| crystal | space group | method | remark | highest phonon wavenumber at q = 0 (without LO–TO splitting) [cm-1] |
|---|---|---|---|---|
| LiAl5Si2O12 | Pbam | ML-r²SCANh | without LO-TO splitting | 1094 |
| Bi₆VO₁₂ | C2/m | ML-r2SCAN | without LO-TO splitting | 752 |
| MgTiGe₃O₉ | R3̄ | ML-r2SCAN | without LO-TO splitting | 773 |
| ZrOPo | P4/nmm | ML-r²SCAN+rVV10 | without LO-TO splitting | 525 |
| Cd₂Te₃I₄ | Ama2 | ML-r²SCAN+rVV10 | without LO-TO splitting | 185 |
| Cu2Ga2SeS3 | C2 | ML-r2SCAN | without LO-TO splitting | 348 |
| ZrTiCu₃SnO₉ | P1 | ML-r2SCAN | without LO-TO splitting | 733 |
| SrCu₂ | P6₃/mmc | ML-r2SCAN | without LO-TO splitting | 189 |